ML estimates (not calculations).

compound	space group	functional	electron effective mass m* [mₑ]
P₆H₃N₃O₂S	P2₁/c	ML-r²SCAN+rVV10	2.35
ordered Zn₀.₈Cd₀.₂F₂	P2/c	ML-r²SCAN+U	0.44
Tl₄FePCl₁₂	P4/mmm	ML-r²SCAN+U+rVV10	7.0
Sr4CaSn2Pb2O11	I4/m	ML-DFT-r2SCAN	0.57
C₁₄H₉ClN₂O₂	P2₁	ML-r²SCAN+rVV10	7.3
Si9O2N6	P21	ML-DFT-r2SCAN	0.87
C₁₄H₁₂BrCuTi₂O₄	C2/c	ML-r²SCAN+rVV10	10.3
calcium silver oxide CaAg₂O₂	P3̄m1	ML-r²SCAN+rVV10	0.36
S₂₆H₂₇MoO₄	P1	ML-r²SCAN+rVV10	18.1
Al₂CCl₂	R3̄m	ML-r²SCAN+rVV10	0.56
copper aluminum chromium selenide CuAlCr₄Se₈	F4̄3m	ML-r²SCAN+rVV10	0.43
bismuth scandium hydride BiScH₆	C2	ML-r²SCAN+rVV10	0.62